Estimates, from a fitted model

Furthermore, Sr3Dy2Br2O5 exhibits an ML-estimated static dielectric constant ε_s of 8.5.
Furthermore, GdSiTe3 exhibits an ML-estimated bandgap of 1.3 eV.
Furthermore, Mg2Ge0.05Si0.95 exhibits an ML-estimated optical dielectric constant of 14.3.
Furthermore, SmAsSe exhibits an ML-estimated ionization potential of 5.2 eV.
Furthermore, K4TeO5 exhibits an ML-estimated formation enthalpy of -1.73 eV atom⁻¹.
Furthermore, Ni0.58Rh0.42 exhibits an ML-estimated stiffness coefficient C44 of 175 GPa.
Furthermore, BaPTe4 exhibits an ML-estimated bulk modulus B of 41.2 GPa.
Furthermore, Na1.76K0.04Se exhibits an ML-estimated bandgap of 2.6 eV.
Furthermore, Mo2CeGe2N [P4/mmm] exhibits an ML-estimated lattice constant c of 7.17 Å.
Furthermore, V5Te8 (vanadium telluride) exhibits an ML-estimated bulk modulus B of 47.1 GPa.
Furthermore, KAgGeIn2S6 [Cc] exhibits an ML-estimated volume per atom of 25.1 Å³ per atom.
Furthermore, ZnAg2GeS4 exhibits an ML-estimated bandgap of 2.6 eV.
Furthermore, Au5Ga exhibits an ML-estimated modulus of elasticity of 48.7 GPa.
Furthermore, Ni3Ca2Br2O4 exhibits an ML-estimated bandgap of 3.2 eV.
Furthermore, Ba0.92Fe4Sb6.93Ge5.07 exhibits an ML-estimated modulus of rigidity of 48 GPa.
Furthermore, YErSe3 (yttrium erbium selenide) exhibits an ML-estimated bandgap of 1.9 eV.